Machine-learning estimates for known or invented materials.

Calculations on Rb<sub>6</sub>O(AsO<sub>4</sub>)Cl [#216] with ML-hybrid DFT (HSE06) yield a predicted band gap of 2.70 eV.
With ML-hybrid DFT (HSE06), we obtain for Ga3Ge2BiSb8Pd6 [P-4m2] a predicted band gap of 0.00 eV.
With ML-hybrid DFT (HSE06), we obtain for Li<sub>2</sub>Cr<sub>3</sub>SbO<sub>8</sub> [#186] a predicted band gap of 3.94 eV.
With ML-hybrid DFT (HSE06), we obtain for K<sub>2</sub>LiSb<sub>3</sub>O<sub>9</sub> [#15] a predicted band gap of 3.93 eV.